Surrogate-model predictions

{"formula": "cubic Y2O3", "sg": "Ia-3", "case": "Ag on Y's site next to Si on Y's site", "xc": "ML-estimated hybrid DFT (HSE06)", "remark": "shallow levels aren't counted", "(1+/0) thermodynamic transition level above the valence band edge [eV]": 1.31}
{"formula": "monoclinic zirconium dioxide", "sg": "P21/c", "case": "pair made of a sulfur-on-oxygen substitution and a zirconium antisite on the oxygen site", "xc": "ML-hybrid DFT (HSE06)", "E_bind for S_O⁰ + Zr_O¹⁺ → (S_O–Zr_O)¹⁺ (positive means attraction) [eV]": 1}
{"formula": "α-Al2O3", "sg": "R-3c", "case": "Sr on Al's site next to interstitial Cr", "xc": "ML-estimated hybrid DFT (HSE06)", "E_bind for Sr_Al¹⁻ + Cr_i¹⁺ → (Sr_Al–Cr_i)⁰ (positive means attraction) [eV]": 0.72}
{"formula": "wurtzite aluminum nitride", "case": "pair made of an iron-on-aluminum substitution and a manganese-on-aluminum substitution", "xc": "ML-estimated hybrid DFT (HSE06)", "E_bind for Fe_Al⁰ + Mn_Al⁰ → (Fe_Al–Mn_Al)⁰ (positive means attraction) [eV]": 0.23}
{"formula": "4H-silicon carbide", "sg": "P63mc", "case": "vacancy-assisted diffusion of substitutional bismuth on silicon sites, 3+ charge state", "xc": "ML-DFT (r2SCAN)", "migration barrier [eV]": 6.44}
{"formula": "m-hafnia", "case": "pair made of a selenium-on-oxygen substitution and the oxygen self-interstitial", "xc": "ML-estimated hybrid DFT (HSE06)", "E_bind for Se_O⁴⁺ + O_i²⁺ → (Se_O–O_i)⁶⁺ (positive means attraction) [eV]": 1.86}
{"formula": "diamond cubic Si", "sg": "Fd-3m", "case": "Re on Si's site next to interstitial Ni", "xc": "ML-hybrid DFT (HSE06)", "remark": "shallow levels aren't counted", "(3+/2+) thermodynamic transition level below the conduction band edge [eV]": 0.99}
{"formula": "wurtzite gallium(III) nitride", "case": "pair made of a gallium antisite on the nitrogen site and an yttrium-on-gallium substitution", "xc": "estimated hybrid DFT (HSE06)", "E_bind for Ga_N¹⁺ + Y_Ga⁰ → (Ga_N–Y_Ga)¹⁺ (positive means attraction) [eV]": 0.33}